All results below come from a machine-learned surrogate that estimates what the named method would give; none is a calculation or measurement. Some random noise has been added.

For a system consisting of a vacancy of C next to Cu on C's site in C (Fd-3m), the ML-estimated hybrid DFT (HSE06) binding energy (positive if they attract) (between neutral defects) is 6.5 eV.
Our ML-estimated hybrid DFT (HSE06) estimate of the binding energy (positive if they attract) (between neutral defects) for the (Si$_{\mathrm{O}}$–Cu$_{\mathrm{Ti}}$) defect complex in tetragonal strontium titanate (I4/mcm, No. 140) is 4.1 eV.
In the ML-estimated hybrid DFT (HSE06) description of S on the O site adjacent to Nb on the Hf site in monoclinic HfO₂, the Eb for neutral defects (positive if bound) is 0.1 eV.
System: a vacancy of N next to Pt on Si's site in beta-Si3N4 (P63/m); functional: ML-estimated hybrid DFT (HSE06); binding energy (positive if they attract) (between neutral defects): 6.52 eV.
Here the binding energy (positive if they attract) (between neutral defects) for S_i-Si_O in tetragonal STO (I4/mcm) is given by ML-estimated hybrid DFT (HSE06) as 3.8 eV.
The ML-estimated hybrid DFT (HSE06) value of the E_bind (positive = bound) for neutral pair from neutral constituents for an In-site vacancy complexed with the Sc interstitial in CuAu-I ordered In0.5Ga0.5As (chemically ordered alloy) is 3.1 eV.
We report the ML-estimated hybrid DFT (HSE06) binding energy Eb (neutral defects, > 0 is attractive) for a W dopant on an Al site next to a native N interstitial in 2H-aluminum nitride as about 2.58 eV.
With the ML-estimated hybrid DFT (HSE06) functional, the pairing energy (neutral pair from neutral constituents, positive means attraction) for the (Ba_{B} + Si_{As}) complex in zinc-blende BAs works out to 1.41 eV.
Question: For Li substituting for W and the P-on-Se substitution on neighbouring sites in 1L-WSe2, what is the neutral-pair binding energy (positive when the pair is more stable than its separate neutral parts) in ML-estimated hybrid DFT (HSE06)? Answer: about 0.7 eV.
Property: E_bind for neutral defects (isolated defects minus complex); system: the vacancy-scandium pair (V(Cu)–Sc(i)) in cuprite cuprous oxide; ML-estimated hybrid DFT (HSE06) value: about 3.5 eV.
In the ML-estimated hybrid DFT (HSE06) description of Mo on Hf's site next to interstitial Au in HfSiO4 (I41/amd), the E_b for neutral pair from neutral constituents (isolated defects minus complex) is 1.08 eV.
[ML-estimated hybrid DFT (HSE06)] The binding energy of the complex (neutral pair from neutral constituents, isolated defects minus complex) for a substitutional F impurity at the N site paired with a substitutional Cr impurity at the B site in h-BN (P6_3/mmc, No. 194) is 4.17 eV.
When B on Al's site next to Si on N's site in wurtzite AlN (P63mc) is treated with ML-estimated hybrid DFT (HSE06), the binding energy (positive if they attract) (between neutral defects) is 1.5 eV.
For the binding energy (positive if bound) for neutral pair from neutral constituents of the iron–lithium complex (Feᵢ–Liᵢ) in aluminum arsenide AlAs, ML-estimated hybrid DFT (HSE06) yields about 1.0 eV.
In this work, the binding energy E_b (neutral pair from neutral constituents, energy released on pairing) for a niobium–barium defect pair (Nb_i–Ba_Ce) in ceria (CeO2) (Fm-3m, No. 225) at the ML-estimated hybrid DFT (HSE06) level is about 3.4 eV.
Property: complex binding energy for neutral pair from neutral constituents (positive if bound); system: a defect pair of substitutional Bi on the Hf site and substitutional Se on the O site in ferroelectric orthorhombic hafnium oxide; ML-estimated hybrid DFT (HSE06) value: 0.1 eV.
ML-estimated hybrid DFT (HSE06) | the S-on-Mo substitution next to an adsorbed F atom in 1L-MoTe2 (remark: all defects neutral) | pair binding energy | about 1.0 eV
